Machine-learning estimates, not calculations

Compound  Method  Remark  Work of separation W_sep [J m-2]
face-centered cubic Rh(100) covered by tetragonal Pd4S(100)  estimated r²SCAN+rVV10  -  4.2
Fm-3m HoS(100) on P42/n Zr3Si(100)  estimated r²SCAN+rVV10  -  2
orthorhombic perovskite SrNbO3(010) covered by antifluorite Rh2P(110)  estimated r²SCAN+rVV10  -  2.1
W5Si3-type V5Si3(100) covered by cubic Laves phase MgCu2(100)  estimated r²SCAN+rVV10  -  3.4
orthorhombic VB(010) covered by tetragonal CoGa3(111)  estimated r²SCAN+rVV10  -  3.7
orthorhombic MoO3(100) covered by tetragonal SrWO4(112)  estimated r²SCAN+rVV10  -  0.4
orthorhombic GeS(001) covered by monoclinic Pd7Se2(10-1)  estimated r²SCAN+rVV10  this method failed a lab check: work of separation  1.4
orthorhombic Ni2Si(101) covered by hexagonal WC(10-11)  estimated r²SCAN+rVV10  -  4.5
Pmn21 TaIrTe4(001) on Ima2 Sr2In2O5(100)  estimated r²SCAN+rVV10  this method failed a lab check: work of separation  0.6
rhombohedral RbLuSe2(10-11) covered by trigonal Sm2O2Se(01-11)  estimated r²SCAN+rVV10  -  0.6
trigonal GeO2(10-10) covered by face-centered cubic Al(111)  estimated r²SCAN+rVV10  this method failed a lab check: work of separation  2.6
P4/mmm SrNb4O6(001) on P-3m1 MgI2(01-11)  estimated r²SCAN+rVV10  this method failed a lab check: work of separation  0.9